- monoclinic InScNaKO4 (P2_1/m, No. 11), In and Na on each other's sites, charge: 0: ML-DFT-r2SCAN antisite pair formation energy (nearby sites) 1.19 eV
- tetragonal NiFe2 (I4/mcm, No. 140), Ni and Fe on each other's sites, charge: 0: ML-DFT-r2SCAN antisite pair formation energy (nearby sites) 0.17 eV
- Rh3NbO7 (C2221), Rh and Nb on each other's sites, charge: 0: ML-DFT-r2SCAN antisite pair formation energy (nearby sites) 0.29 eV
- Co2MnSi (Fm-3m), Mn and Si on each other's sites, charge: 0: ML-DFT-r2SCAN antisite pair formation energy (nearby sites) 1.29 eV
- Y2WS6 (P212121), W and Y on each other's sites, charge: 0: ML-DFT-r2SCAN antisite pair formation energy (nearby sites) 2.81 eV
- triclinic C8H7F3O6PbS (P-1, No. 2), Pb and C on each other's sites, charge: 0: ML-DFT-r2SCAN antisite pair formation energy (nearby sites) 2.85 eV
- cubic Au2Zr4O (Fd-3m, No. 227), Au and Zr on each other's sites, charge: 0: ML-DFT-r2SCAN antisite pair formation energy (nearby sites) 2.19 eV
- tetragonal AlMgIO6 (P4_2nm, No. 102), I and Mg on each other's sites, charge: 0: ML-r2SCAN+U antisite pair formation energy (nearby sites) 4.43 eV
- cubic GaCuPdTi (F-43m, No. 216), Ga and Pd on each other's sites, charge: 0: ML-DFT-r2SCAN antisite pair formation energy (nearby sites) 0.89 eV
- FeAg2 (Pmmm), Fe and Ag on each other's sites, charge: 0: ML-DFT-r2SCAN antisite pair formation energy (nearby sites) 0.25 eV
- tetragonal Bi3O2S3 (I4/mmm, No. 139), O and S on each other's sites, charge: 0: ML-r2SCAN+rVV10 antisite pair formation energy (nearby sites) 2.00 eV
- rhombohedral Sb8Te9 (R-3m, No. 166), Sb and Te on each other's sites, charge: 0: ML-r2SCAN+rVV10 antisite pair formation energy (nearby sites) 0.25 eV
- SnS2 (I-42d), S and Sn on each other's sites, charge: 0: ML-DFT-r2SCAN antisite pair formation energy (nearby sites) 3.78 eV
- rhombohedral CeSb3Te6 (R3m, No. 160), Ce and Sb on each other's sites, charge: 0: ML-r2SCAN+rVV10 antisite pair formation energy (nearby sites) 0.12 eV
- ScGa6Al (P4/mmm), Ga and Sc on each other's sites, charge: 0: ML-DFT-r2SCAN antisite pair formation energy (nearby sites) 1.15 eV
- BaZn3(BO3)2F2 (P-3), B and Zn on each other's sites, charge: 0: ML-DFT-r2SCAN antisite pair formation energy (nearby sites) 2.50 eV
- tetragonal NbSSb (P4/nmm, No. 129), Sb and S on each other's sites, charge: 0: ML-DFT-r2SCAN antisite pair formation energy (nearby sites) 1.74 eV
- cubic perovskite PaRbO3, O and Rb on each other's sites, charge: 0: ML-DFT-r2SCAN antisite pair formation energy (nearby sites) 7.59 eV
- AuGeTe (P-3m1), Au and Ge on each other's sites, charge: 0: ML-DFT-r2SCAN antisite pair formation energy (nearby sites) 0.67 eV
- orthorhombic RhB (Pnma, No. 62), B and Rh on each other's sites, charge: 0: ML-DFT-r2SCAN antisite pair formation energy (nearby sites) 5.12 eV
- pyrochlore Ti2Tm2O7, Ti and Tm on each other's sites, charge: 0: ML-DFT-r2SCAN antisite pair formation energy (nearby sites) 1.92 eV
- Ca2V2O7 (C2/c), V and Ca on each other's sites, charge: 0: ML-DFT-r2SCAN antisite pair formation energy (nearby sites) 4.07 eV
- orthorhombic Al4InSb5 (Imm2, No. 44), Al and In on each other's sites, charge: 0: ML-r2SCAN+rVV10 antisite pair formation energy (nearby sites) -0.03 eV
- orthorhombic FeMoSi (Cmcm, No. 63), Si and Mo on each other's sites, charge: 0: ML-DFT-r2SCAN antisite pair formation energy (nearby sites) 2.70 eV